ML-r²SCAN+rVV10 shifted to the HSE06 gap gives ClH$_{15}$N$_{15}$O$_{6}$ in I2$_{1}$2$_{1}$2$_{1}$, orthorhombic an ideal solar cell efficiency for a 0.5 μm thick absorber with direct absorption only of 1.3 %. ML-r²SCAN+rVV10 shifted to the HSE06 gap gives F$_{3}$NbO$_{2}$Se in P$\bar{1}$, triclinic an ideal solar cell efficiency for a 0.5 μm thick absorber with direct absorption only of 0.1 %. ML-r²SCAN+rVV10 shifted to the HSE06 gap predicts that Bi4Se5O in C2/m has an ideal solar cell efficiency for a 0.5 μm thick absorber with direct absorption only of 20.4 %. ML-r²SCAN+U shifted to the HSE06 gap gives GaNbF5 in C2/c an ideal solar cell efficiency for a 0.5 μm thick absorber with direct absorption only of 1.5 %.